## triclinic C15H15AsPdO3Si (P-1, no. 2)
ML-r2SCAN+rVV10 results
electron effective mass m*: 7.2 mₑ

## triclinic C34H24N6S10Zn2 (P-1, no. 2)
ML-r2SCAN+rVV10 results
electron effective mass m*: 7.6 mₑ

## hexagonal TiZnO3 (P63/mmc, no. 194)
ML-r2SCAN results
electron effective mass m*: 1.06 mₑ

## triclinic V15AlCa16O48 (P-1, no. 2)
ML-r2SCAN+U results
electron effective mass m*: 1.52 mₑ

## rhombohedral CaMg3C4O12 (R32, no. 155)
ML-r2SCAN results
electron effective mass m*: 2.22 mₑ

## Cd4SiSe6 (Ama2)
ML-r2SCAN+rVV10 results
electron effective mass m*: 0.174 mₑ

## monoclinic SrZnS2O6 (P21/c, no. 14)
ML-r2SCAN results
electron effective mass m*: 2.47 mₑ

## tetragonal AlGaNa2Se4 (I-4, no. 82)
ML-r2SCAN+rVV10 results
electron effective mass m*: 0.253 mₑ

## monoclinic La2Si2O7 (C2/m, no. 12)
ML-r2SCAN+rVV10 results
electron effective mass m*: 0.66 mₑ

## cubic InEu2H6 (Fm-3m, no. 225)
ML-r2SCAN results
electron effective mass m*: 0.57 mₑ

## trigonal PdNa2Cs3F9 (P-3m1, no. 164)
ML-r2SCAN results
electron effective mass m*: 8.3 mₑ

## Zn2SiS4 (P42/m)
ML-r2SCAN results
electron effective mass m*: 0.50 mₑ

## trigonal GaAg3SiO5 (P-3m1, no. 164)
ML-r2SCAN results
electron effective mass m*: 0.43 mₑ

## rhombohedral Al2Zn3Se6 (R3, no. 146)
ML-HSE06 with spin-orbit coupling where it matters, over all directions results
electron effective mass m*: 0.202 mₑ

## monoclinic TlGaO4H2 (Pm, no. 6)
ML-HSE06 with spin-orbit coupling where it matters, over all directions results
electron effective mass m*: 0.30 mₑ

## orthorhombic WBaSr2O6 (Cmcm, no. 63)
ML-r2SCAN results
electron effective mass m*: 0.96 mₑ

## InPdF7 (P21/c)
ML-r2SCAN results
electron effective mass m*: 4.1 mₑ

## orthorhombic In2BiO3F3 (Pca21, no. 29)
ML-r2SCAN results
electron effective mass m*: 0.54 mₑ

## monoclinic LaSF (P21/c, no. 14)
ML-r2SCAN results
electron effective mass m*: 1.33 mₑ

## triclinic Li3KSi2Te6 (P-1, no. 2)
ML-r2SCAN+rVV10 results
electron effective mass m*: 0.86 mₑ

## triclinic C12H14CoN4O4S2 (P-1, no. 2)
ML-r2SCAN+rVV10 results
electron effective mass m*: 10.5 mₑ

## Sn7Pd8PbF48 (P-1)
ML-r2SCAN results
electron effective mass m*: 11.7 mₑ

## orthorhombic BeCs2H4 (Pnma, no. 62)
ML-r2SCAN results
electron effective mass m*: 0.97 mₑ

## monoclinic Zn4ZrRb2Se3Br8 (C2, no. 5)
ML-r2SCAN+rVV10 results
electron effective mass m*: 3.2 mₑ